* monoclinic VRb2Te2S (space group P21/m, monoclinic): ML-hybrid DFT (HSE06) estimated E_g 1.69 eV
* BaCu6Ge2S8 (space group Pbcm): ML-hybrid DFT (HSE06) ion-clamped dielectric constant 6.75
* 1L-ZrS3 supported on Co(0001): ML-r2SCAN+rVV10 with HSE06 band edges (remark: this method failed a lab check) electron injection barrier 0.16 eV
* Ti6O(0001)/SrTiO3(100) junction, lattice match 2: ML-r2SCAN+rVV10 (remark: this method failed a lab check) work of interfacial separation 3.27 J/m^2
* rhombohedral LiGeSbTe (space group R3m, rhombohedral): ML-r2SCAN+rVV10 elastic shear modulus 14.1 GPa
* amorphous Ge48Nb22Ti21Hf9 oxide: ML-r2SCAN+rVV10 (remark: a learned potential made the glass) energy of formation -2.47 eV/atom
* Cd3Mo2IrWN8 (space group R3m): ML-DFT (r2SCAN) bulk elastic modulus 243 GPa
* orthorhombic Cr2BaO4 (space group Pmmn, orthorhombic), (201) slab: ML-DFT (r2SCAN) surface energy 1.16 J/m^2
* a-HfO2 with an Au3Rh metal gate: ML-DFT (r2SCAN) (remark: a learned potential made the glass) ideal work of separation with unrelaxed surfaces 0.80 J/m^2
* Zn2PbO4 (space group C2), Pb vacancy: ML-r2SCAN+rVV10 with HSE06 band edges (remark: further charges may be stable) (1+/0) defect level above the top of the valence band 1.08 eV
* ZnCdO2 (space group R-3m), (10-14) surface: ML-DFT (r2SCAN) ionisation energy 4.92 eV
* triclinic PbCdZrHfO6 (space group P-1, triclinic): an ML model of an optimally tuned hybrid with spin-orbit coupling estimated E_g 4.14 eV
* AuSn(10-10)/LaSn3(100) junction, lattice match 4: ML-r2SCAN+rVV10 (remark: this method failed a lab check) work of interfacial separation 1.49 J/m^2
* a-ZrTiON (37.3 at.% Zr, 1.2 at.% Ti, 30.8 at.% O and 30.8 at.% N): ML-r2SCAN with HSE06's shift (remark: a learned potential made the glass; this method failed a lab check) estimated Tauc band gap 2.95 eV
* monoclinic Co6ZnTiCa2 (space group P21, monoclinic): ML-DFT (r2SCAN) E_form -0.01 eV/atom
* cubic AlBaScTeO6 (space group F-43m, cubic): ML-hybrid DFT (HSE06) estimated E_g 3.25 eV
* Sr2SiSe4 (space group P21/m), (011) surface, from the bulk band edges: ML-DFT (r2SCAN) ionisation energy 4.78 eV
* tetragonal AlZnMgLiS4 (space group I-4, tetragonal): an ML model of an optimally tuned hybrid with spin-orbit coupling estimated E_g 5.27 eV
* MgCo3Ge2 (space group P6/mmm), (0001) surface: ML-DFT (r2SCAN) surface energy 1.52 J/m^2
* c-BN(110)/RuSi(110) junction: ML-r2SCAN+rVV10 (remark: this method failed a lab check) work of interfacial separation 1.53 J/m^2
* rhombohedral Bi2Ag3Na3 (space group R-3m, rhombohedral): ML-r2SCAN+rVV10 (remark: without LO-TO splitting) ω_max(Γ) 184 cm⁻¹
* tetragonal Zn3Ir4P (space group I4/mmm, tetragonal), (107) slab: ML-DFT (r2SCAN) work function φ 5.01 eV
* Sb in Cu at 650 K: ML-DFT (r2SCAN) segregation free energy at grain boundaries (ΔF_seg) -0.72 eV
* orthorhombic SnTi2O6 (space group Pca21, orthorhombic): ML-GW (G₀W₀@r2SCAN) estimated E_g 4.26 eV